All results below come from a machine-learned surrogate that estimates what the named method would give; none is a calculation or measurement. Some random noise has been added.

The predicted interface segregation energy for an interface between AuCu3 and Si(001) containing Nb at an interstitial site (remark: an idealized interface), using ML-estimated r2SCAN, is about -1.0 eV.
The ML-estimated r2SCAN value of the interface segregation energy for one Sc atom in an interstitial position at the Nb/SiGe(110) interface (remark: an idealized interface) is -3.8 eV.
Using ML-estimated r2SCAN, we find that the segregation energy per dopant atom for the C_i defect where YRh5 (relaxed from COD 1523668) meets Si(110) (remark: an idealized interface) is -2.50 eV.
The dopant segregation energy (positive if the dopant prefers the semiconductor interior to every interface site) obtained with ML-estimated r2SCAN for an interstitial W atom at the buried interface of Lu3Si5 (AlB2 type with ordered vacancies)-covered Si(111) (remark: an idealized interface) is -1.6 eV.
We consider a pair of adjacent defects in Ge comprising Mg substituting for Ge and one Se atom in place of a host Ge atom, for which the ML-estimated HSE06 neutral-pair binding energy is 2.3 eV.
For a system consisting of one Al atom in place of a host Si atom and the F_i defect side by side in silicon, the ML-estimated HSE06 association energy (energy released on pairing, with all species neutral) is about 1.9 eV.
